Estimates from a network trained on simulations (not calculations)

| Crystal | Symmetry | Case | Method | Ionization potential [eV] |
|---|---|---|---|---|
| monoclinic Li4ZnBiClO6 | P2_1/m | (011) face | ML-DFT-r2SCAN | 5.7 |
| TlAgBeCdSe4 | P1 | (100) surface | ML-DFT-r2SCAN | 5.7 |
| Cs3ZrF7 | Cm | (11-2) surface | ML-DFT-r2SCAN | 7.1 |
| monoclinic VSi2Se6 | C2/c | (20-1) face | ML-r²SCAN+rVV10 | 5.6 |
| rhombohedral KNa2PuI6 | R3 | (0001) face | ML-r²SCAN+rVV10 | 5.7 |
| tetragonal SrTa2Sb2O9 | I4/mmm | (105) face | ML-DFT-r2SCAN | 6.4 |
| trigonal AgGa5Se4S4 | P3m1 | (01-12) face | ML-DFT-r2SCAN | 5.8 |
| C12H16F4O4 | P-1 | (011) surface | ML-r²SCAN+rVV10 | 6.6 |